Within ML-r2SCAN shifted to the HSE06 gap, Cl2SZn in No. 1 is found to have an optical birefringence at 589 nm of 0.187.
Within ML-r2SCAN, CuCoSnSe3 in Cmcm is found to have an upper limit of the phonon spectrum of 261 cm-1.
ClIn2O8Tl in No. 65 was studied in ML-r2SCAN, where its r²SCAN energy gap without spin-orbit interaction equals 0.90 eV.
Ba3Mg3Pd8Sr3Zn4 in No. 83 was studied in ML-r2SCAN, where its mean interband ε″ (800–2500 nm) equals 35.2.
Within ML-r2SCAN+rVV10, ordered Sr0.8Ca1.2LaAs in No. 160 is found to have a ratio of bulk modulus to shear modulus of 1.86.
PdSr2 in No. 227 was studied in ML-r2SCAN, where its C_abs/V of a small sphere in water (700–1350 nm) equals 6.94 μm²/μm³.
KO6ReSr2 in No. 14 was studied in ML-r2SCAN, where its estimated Eg (with SOC) equals 2.55 eV.
Within ML-r2SCAN, YMg8Co2Ru21 in Pm is found to have a resistivity–mean free path product along the best axis of 10.1 ×10⁻¹⁶ Ω m².